Estimated by a model fitted to DFT

{"compound": "zinc-blende cadmium telluride", "system": "Mn diffusing interstitially, 2+ charge state", "method": "ML-r2SCAN meta-GGA", "migration barrier [eV]": 0.67}
{"compound": "zinc-blende ZnS", "system": "Ga diffusing interstitially, 3+ charge state", "method": "ML-estimated HSE06 hybrid DFT", "migration barrier [eV]": 1.37}
{"compound": "fcc aluminum", "system": "diffusion of Al-site I via Al vacancies", "method": "surrogate r2SCAN meta-GGA", "migration barrier [eV]": 1.08}
{"compound": "bixbyite yttrium oxide", "system": "diffusion of O-site S via O vacancies, 2- charge state", "method": "estimated r2SCAN meta-GGA", "migration barrier [eV]": 2.96}